Surrogate-model predictions

- film of ZrMo2(100) on HoRh(100): estimated r2SCAN+rVV10 work of separation 4.73 J/m^2
- film of Re(0001) on Si(110): estimated r2SCAN+rVV10 (remark: this method failed a lab check: work of separation) work of separation 3.9 J/m^2
- P4/nmm ThOTe(001) on R-3m Ba2NF(10-14): estimated r2SCAN+rVV10 work of separation 0.57 J/m^2
- film of Ag(100) on CuAlS2(110): estimated r2SCAN+rVV10 (remark: this method failed a lab check: work of separation) work of separation 0.92 J/m^2